Machine-learning estimates, not calculations

{"compound": "CaF2", "space_group": "Fm-3m", "system": "one S atom in place of a host F atom next to the In-on-Ca substitution", "method": "ML-HSE06", "binding energy of the -2 complex [eV]": 0.38}
{"compound": "B4 ZnO", "system": "La occupying one Zn site paired with Ta on the Zn sublattice at nearest-neighbour distance", "method": "estimated HSE06", "binding energy (positive if they attract) (La_Zn(+1) + Ta_Zn(+2) → La_Zn–Ta_Zn(+3)) [eV]": -0.76}
{"compound": "monoclinic ZrO2", "system": "Ge at a Zr site beside a Ba_Zr substitution", "method": "estimated HSE06", "remark": "shallow levels aren't counted", "0/-2 thermodynamic level (from VBM) [eV]": 1.85}
{"compound": "β-Ga2O3", "space_group": "C2/m", "system": "complex of a S atom occupying an O site and a Cl atom at an interstitial site", "method": "ML-predicted HSE06", "remark": "shallow levels aren't counted", "position of the +5/+3 level above the VBM [eV]": 0.86}
{"compound": "ferroelectric orthorhombic HfO2", "system": "N at an O site paired with Re replacing a Hf atom", "method": "ML-HSE06", "binding energy (positive if they attract) (Fermi level at mid-gap) [eV]": 0.89}
{"compound": "HfZrO4", "space_group": "Pc", "system": "Re_Hf-Cu_i pair, an ordered alloy", "method": "ML-HSE06", "reaction energy gain for Re_Hf(-2) + Cu_i(-1) → Re_Hf–Cu_i(-3) [eV]": 0.84}
{"compound": "diamond cubic Si", "space_group": "Fd-3m", "system": "nearest-neighbor pair of an O atom at an interstitial site and a W_Si substitution", "method": "ML-HSE06", "remark": "shallow levels aren't counted", "+2/+1 ionization level above the VBM [eV]": 0.62}
{"compound": "AlN", "system": "Cr interstitial in the +1 charge state, wurtzite", "method": "ML-predicted r2SCAN", "migration barrier [eV]": 2.14}